Neural-network predictions for possibly hypothetical materials (not simulated directly)

crystal & space group & theory & phonon free energy at 298 K [meV per atom] \\
\hline
SrAl2Te4 & P4/nbm & ML-r2SCAN+rVV10 & -42 \\
K3NaNi4Si4O14 & P312 & ML-r2SCAN+U & 51 \\
ZnCo3 & Pm-3m & ML-DFT-r2SCAN & -10 \\
Cs3SBr & Pnma & ML-r2SCAN+rVV10 & -90 \\
V2In9W & Cc & ML-DFT-r2SCAN & -51 \\
CaMn2SnO6 & R3 & ML-r2SCAN+U & 41 \\
Ca3Ti11GeO27 & C2/c & ML-DFT-r2SCAN & 50 \\
PSn2 & Fm-3m & ML-DFT-r2SCAN & -46 \\
NaVF3 & C2/c & ML-r2SCAN+U & 12 \\
ZrNi3 & Pm-3m & ML-DFT-r2SCAN & -10 \\
YF3 (yttrium fluoride) & Pnma & ML-DFT-r2SCAN & 21 \\
Rb2Te2 & P-62m & ML-r2SCAN+rVV10 & -92 \\
RbBiO2 & C2/c & ML-DFT-r2SCAN & -16 \\
SrBe6ON4 & R-3 & ML-DFT-r2SCAN & 96 \\
ScNi6Sn6 & P6/mmm & ML-DFT-r2SCAN & -29 \\
KVF3 (potassium vanadium trifluoride) & Pm-3m & ML-r2SCAN+U & 0 \\
Ga2Si2Mo3O15 & P2_1/c & ML-r2SCAN+U & 62 \\
HfMn5 & P6/mmm & ML-DFT-r2SCAN & -14 \\
LiNi2Be(B2O5)(BO3) & C2/c & ML-DFT-r2SCAN & 90 \\
Sr2MgMoO6 (strontium magnesium molybdate) & C2/m & ML-DFT-r2SCAN & 31 \\
CaGaAlTe4 & I-4 & ML-r2SCAN+rVV10 & -49 \\
Hf2MoN3 & P-3m1 & ML-DFT-r2SCAN & 32 \\
Sr3CuSb2O9 & P6_3/mmc & ML-DFT-r2SCAN & 21 \\
Ta2FeMo6W3C12 & P1 & ML-DFT-r2SCAN & 53 \\
CsInMo2O8 & P2/c & ML-DFT-r2SCAN & 29 \\
Ca2Ti3O8 & C2/m & ML-DFT-r2SCAN & 45 \\
Bi12NiO20 & I222 & ML-r2SCAN+U & 0 \\
beta-potassium chromate & - & ML-DFT-r2SCAN & 17 \\
K3SiSe3 & C2/m & ML-r2SCAN+rVV10 & -40 \\
Cu2SnTeSeS & C2/m & ML-DFT-r2SCAN & -39 \\
Pd9O2F14 & P-3 & ML-DFT-r2SCAN & 9 \\
Y2HfP4 & Ibam & ML-DFT-r2SCAN & -3 \\